Surrogate-model predictions for known or invented materials (not simulated directly):

When amorphous GaTaO4 on Ge is calculated with ML-r2SCAN with hybrid band edges (remark: a learned potential made the glass; this method failed a lab check), the CBO (GaTaO₄ − Ge) is 1.82 eV.
When N₂CaSn (F-43m, cubic) (temperature: 300) is calculated with ML-r2SCAN meta-GGA, the average lattice thermal conductivity κ_L at room temperature without isotope scattering (Boltzmann transport equation, r2SCAN) is 20.8 W m⁻¹ K⁻¹.